Estimates for ideal, clean interfaces

Os (0001)/SrPd5 (0001) junction by estimated r2SCAN+rVV10 => interface separation energy 4.48 J m-2
Pt (100)/NiSb (0001) junction by estimated r2SCAN+rVV10 => interface separation energy 4.07 J m-2
Fe (110)/V2B3 (010) junction by estimated r2SCAN+rVV10 => interface separation energy 4.96 J m-2
P-3m1 Ag2BaS2(0001) on R-3m B(10-11) by estimated r2SCAN+rVV10 => interface separation energy 1.7 J m-2
I4/mcm Pt3Ge(112) on Fm-3m Cu(111) by estimated r2SCAN+rVV10 => interface separation energy 3.21 J m-2
Pd3S (110)/MnIr (110) junction by estimated r2SCAN+rVV10 => interface separation energy 3.33 J m-2
NiMnSb (100)/FeNi3 (110) junction by estimated r2SCAN+rVV10 => interface separation energy 3.69 J m-2
WSi2 (001)/BaSe (100) junction by estimated r2SCAN+rVV10 (remark: this method failed a lab check: work of separation) => interface separation energy 0.83 J m-2
Ca2V2O7 (001)/Ge2ON2 (010) junction by estimated r2SCAN+rVV10 => interface separation energy 1.3 J m-2
NdZn (110)/cubic C (100) junction by estimated r2SCAN+rVV10 (remark: this method failed a lab check: work of separation) => interface separation energy 3.38 J m-2
bcc W (110)/SiC2N4 (110) junction by estimated r2SCAN+rVV10 (remark: this method failed a lab check: work of separation) => interface separation energy 1.13 J m-2
Pm-3m Rb3AuO(110) on Pnma CsPbBr3(010) by estimated r2SCAN+rVV10 => interface separation energy 0.79 J m-2
Nb2Se (100)/rhombohedral InSe (0001) junction by estimated r2SCAN+rVV10 (remark: this method failed a lab check: work of separation) => interface separation energy 0.77 J m-2
YIr2 (111)/CdZnTe2 (100) [zincblende (110)] junction by estimated r2SCAN+rVV10 (remark: this method failed a lab check: work of separation) => interface separation energy 1.83 J m-2
R-3m NaInS2(10-14) on P-43m Cu3VSe4(100) by estimated r2SCAN+rVV10 => interface separation energy 0.79 J m-2
FePt (001)/tetragonal MoO2 (100) junction by estimated r2SCAN+rVV10 => interface separation energy 2.54 J m-2
TaN (10-10) [P-6m2]/TiW (111) [bcc (111)] junction by estimated r2SCAN+rVV10 => interface separation energy 3.47 J m-2
CoAl (110)/MgPd (100) junction by estimated r2SCAN+rVV10 => interface separation energy 3.4 J m-2
YB2 (10-10)/Pd (100) junction by estimated r2SCAN+rVV10 => interface separation energy 4.73 J m-2
Ce(001) on Ta3N5(011) (pseudobrookite structure) by estimated r2SCAN+rVV10 (remark: this method failed its lab check) => work of interfacial separation per unit area 2.95 J m-2
P-6m2 WC(10-11) on Fm-3m Au(100) by estimated r2SCAN+rVV10 => interface separation energy 3.42 J m-2
HfSiO4 (101)/SnTe (110) junction by estimated r2SCAN+rVV10 => interface separation energy 0.88 J m-2
Ba(110) on TaC(110) (rock salt structure) by estimated r2SCAN+rVV10 (remark: this method has passed no lab check, and failed one on pairs that react) => work of interfacial separation per unit area 2.56 J m-2
Fm-3m Al(111) on Fddd TiSi2(111) by estimated r2SCAN+rVV10 => interface separation energy 1.7 J m-2